A fitted model's guesses (not first-principles results)

ML-r2SCAN meta-GGA gives the (010) facet of AlOF (aluminium oxyfluoride) (No. 65) a surface energy σ of 0.50 J/m².

ML-r2SCAN+rVV10 gives Pmc21 AlInN2(010) [wurtzite (10-10)] on Fm-3m ZrO2(111) (remark: this method failed a lab check) an interface separation energy of 1.38 J/m².

ML-r2SCAN meta-GGA gives HfNbP3O12 (No. 161) a mh of 5.7 mₑ.

ML-r2SCAN meta-GGA predicts that Ti19BrS36 (P-3m1) has a formation energy from the elements of -1.52 eV per atom.

ML-r2SCAN meta-GGA gives Mg2BaP2O8 (No. 148) (at 300 K) a lattice contribution to thermal conductivity in the isotopically pure limit of 4.6 W/(m K).

ML-r2SCAN with HSE06 band edges predicts that Mo3P on top of c-BN(110) (remark: this method failed a lab check) has an Ec − EF at the interface of 3.04 eV.

ML-r2SCAN meta-GGA gives an isolated Zr impurity in Dy (dysprosium) (No. 191) a heat of solution ΔH_sol from the pure element of 0.47 eV.

ML-r2SCAN meta-GGA gives Sc3CoC4 on top of InAs(110) an interfacial energy of -0.13 J/m².

ML-r2SCAN with hybrid band edges gives an amorphous Ta0.8Si0.2O2.4/InAs gate stack (remark: a learned potential made the glass; this method failed a lab check) an electron injection barrier of 2.71 eV.

ML-r2SCAN on a learned potential's paths gives nitrogen vacancy (Vac_N) diffusion in Zr3B2N2 (No. 166) (path: the easiest) a migration barrier Em of 3.58 eV.

ML-r2SCANh predicts that CdZnI4 (cadmium zinc iodide) (No. 218) has an optical permittivity ε_opt of 3.84.

ML-r2SCAN meta-GGA predicts that Zr3TlTe6MoO21 (No. 156) (at 300 K) has a lattice contribution to thermal conductivity in the isotopically pure limit of 1.16 W/(m K).